Surrogate-model predictions

zinc-blende CdTe, As_Te-Li_Cd complex / estimated HSE06 / binding energy of the pair in charge state 0: 0.59 eV
bixbyite In2O3, 1NN complex of Mo at a site normally held by In with substitutional Re on the In site / surrogate HSE06 (remark: shallow levels aren't counted) / ε(+4/+3) referenced to the valence band edge: 1.39 eV
SiC [P63mc], +2 state of the Ca_C–V_C complex, 4H / surrogate HSE06 / rate-limiting migration barrier: 4.56 eV
2H-WS2, complex of tin substituting for tungsten and substitutional yttrium on the tungsten sublattice / surrogate HSE06 (remark: shallow levels aren't counted) / ε(-1/-2) − E_V: 0.59 eV
wurtzite GaN, Ag on Ga's site next to Zr on Ga's site / ML-predicted HSE06 / binding energy (positive if they attract) (Ag_Ga(-2) + Zr_Ga(+1) → Ag_Ga–Zr_Ga(-1)): 1.07 eV
2H-AlN, vacancy of N next to interstitial Be / ML-HSE06 (remark: shallow levels aren't counted) / +3/+2 level relative to the VBM: 2.3 eV
baddeleyite-type HfO2, Hf at an interstitial site next to Fe occupying one Hf site / ML-HSE06 (remark: shallow levels aren't counted) / E_C − ε(+4/+3): 5.61 eV
hexagonal La2O3, 1NN complex of an interstitial Ni atom with one P atom in place of a host La atom / ML-predicted HSE06 (remark: shallow levels aren't counted) / transition level above valence band (-2/-3): 4.71 eV
β-Ga2O3 [C2/m], complex of substitutional bromine on the oxygen sublattice and an extra, interstitial oxygen atom / ML-predicted HSE06 (remark: shallow levels aren't counted) / (+1/-1) level measured from the valence band maximum: 2.52 eV
rutile GeO2 [P42/mnm], complex of a Ti atom occupying a Ge site and a Fe atom at an interstitial site / estimated HSE06 (remark: shallow levels aren't counted) / transition level above valence band (+3/+2): 0.77 eV
cuprite Cu2O, Pd atom at an interstitial site, q = +2 / ML-predicted r2SCAN / migration enthalpy: 0.87 eV
zinc-blende GaAs, missing arsenic atom next to a potassium interstitial / estimated HSE06 / binding energy with pair and constituents neutral: 1.66 eV